Task: estimate the ML-r2SCAN+rVV10 result for NaP₃Ru₃Sr (R3m).
Answer: modulus of rigidity (G) 44.2 GPa

Task: estimate the ML-DFT (r2SCAN) result for Ti3Zr7O20 (Cmmm).
Answer: modulus of rigidity (G) 94 GPa

Q: What does ML-r2SCAN+rVV10 give for rubidium molybdate (Rb₂MoO₄) (C2/m)?
A: The modulus of rigidity (G) is 12.0 GPa.

Q: What does ML-r2SCAN+rVV10 give for PrRuSb₂ (P4/nmm)?
A: The modulus of rigidity (G) is 45.8 GPa.